Neural-network predictions (not first-principles results).

ML-r²SCAN run on Zn8Ga9Ag2IrAu2 (P1) finished: plasma frequency = 4.89 eV
ML-r²SCAN, quasi-harmonic to first order run on MnRu2Al3 (R3m) finished: mean linear thermal expansion at 300 K by r2SCAN = 8.9 10⁻⁶/K
ML-r²SCAN run on Ba2Dy2Y4Se3O8 (Pnma), (100)-oriented surface (remark: 4f levels left out) finished: ionization potential = 3.80 eV
ML-G0W0 with spin-orbit coupling run on Cd3HgS4 (Pmn21) finished: estimated band gap = 1.85 eV